Surrogate-model predictions

formula & method & remark & work of separation [J/m²] \\
\hline
BaMoO$_3$(100) on NiAl(111) & ML-r2SCAN+rVV10 & - & 2.34 \\
FePd(001) on ScPt$_3$(100) & ML-r2SCAN+rVV10 & - & 4.88 \\
V$_3$S(101) on Hf$_2$S(0001) & ML-r2SCAN+rVV10 & - & 3.82 \\
Pm-3m HoRh(110) on P41212 Ti5Si4(101) & ML-r2SCAN+rVV10 & - & 3.09 \\
bcc W(110) on Ni$_3$Se$_2$(01-12) & ML-r2SCAN+rVV10 & - & 3.18 \\
AlInN$_2$(010) [wurtzite (10-10)] on InNbO$_4$(010) & ML-r2SCAN+rVV10 & - & 2.19 \\
tetragonal YSi$_2$(103) on TiIr$_3$(100) & ML-r2SCAN+rVV10 & - & 5.49 \\
RuSb$_2$(110) on Y$_2$SiO$_5$(20-1) & ML-r2SCAN+rVV10 & - & 0.66 \\
Pt$_2$B(0001) on PbSe(110) & ML-r2SCAN+rVV10 & this method failed a lab check: work of separation & 1.55 \\
CsICl$_2$(11-20) on hexagonal GaN(10-10) & ML-r2SCAN+rVV10 & - & 0.41 \\
LaMg$_3$(111) on SrF$_2$(111) & ML-r2SCAN+rVV10 & this method failed a lab check: work of separation & 0.54 \\
Ir$_3$Si(101) on Ba$_2$PCl(0001) & ML-r2SCAN+rVV10 & this method failed a lab check: work of separation & 0.82 \\
Re(0001) on ZrGeO$_4$(103) & ML-r2SCAN+rVV10 & this method failed a lab check: work of separation & 2.26 \\
I4/mcm Ta2B(001) on Fm-3m MgO(100) & ML-r2SCAN+rVV10 & this method failed a lab check: work of separation & 1.39 \\
PdSi(101) on MgPd(100) & ML-r2SCAN+rVV10 & - & 3.03 \\
CoAl(110)/OsO$_2$(101) stack & ML-r2SCAN+rVV10 & this method has passed no lab check, and failed one on pairs that react & 2.94 \\
Mo$_3$Ge(111) on NiTe$_2$(0001) & ML-r2SCAN+rVV10 & - & 2.77 \\
Mo$_3$B$_2$(201) on MgO(100) & ML-r2SCAN+rVV10 & this method failed a lab check: work of separation & 0.88 \\
Al(110) on cubic ZnS(100) & ML-r2SCAN+rVV10 & this method failed a lab check: work of separation & 0.99 \\
Pd(100) on MgAl$_2$O$_4$(111) & ML-r2SCAN+rVV10 & this method failed a lab check: work of separation & 2.02 \\
P41212 SiO2(100) on Fm-3m BaTe(100) & ML-r2SCAN+rVV10 & - & 1.73 \\
Fm-3m Pt(100) on P4/mmm FePt(001) & ML-r2SCAN+rVV10 & - & 6.58 \\
Pa-3 CuS2(110) on F-43m InP(100) & ML-r2SCAN+rVV10 & this method failed a lab check: work of separation & 1.25 \\
ScAl$_3$(110) on AlInN$_2$(100) [wurtzite (11-20)] & ML-r2SCAN+rVV10 & this method failed a lab check: work of separation & 2.43 \\
Nb$_4$O$_5$(201) on Co$_2$AlSi$_2$(0001) & ML-r2SCAN+rVV10 & - & 1.85 \\
LuMg(100) on Nb$_3$Te(111) & ML-r2SCAN+rVV10 & - & 3.1 \\
ScS(100) on Nb$_3$Sn(100) & ML-r2SCAN+rVV10 & - & 1.95 \\
Zn(0001) on tetragonal HfO$_2$(101) & ML-r2SCAN+rVV10 & this method failed a lab check: work of separation & 0.58 \\
BaCu$_4$S$_3$(010) on CsAuCl$_3$(112) & ML-r2SCAN+rVV10 & - & 0.6 \\
MgSiAs$_2$(001) on Sb$_2$Se$_3$(100) & ML-r2SCAN+rVV10 & - & 0.69 \\
CoSi(100) on TiO$_2$(100) [P4$_2$/mnm] & ML-r2SCAN+rVV10 & this method failed a lab check: work of separation & 1.05 \\
KTaO$_3$(100) on tetragonal PbTiO$_3$(100) & ML-r2SCAN+rVV10 & - & 1.19 \\